A fitted model's guesses for real and hypothetical materials (not calculations).

We ran ML-r2SCAN+rVV10 on a (112)-oriented surface of tetragonal Al3As4In [I-42m] and found that its specific surface energy is 0.96 J/m2. We ran ML-r2SCAN on a (0001)-oriented surface of rhombohedral Fe6VZn [R-3m] and found that its specific surface energy is 2.21 J/m2.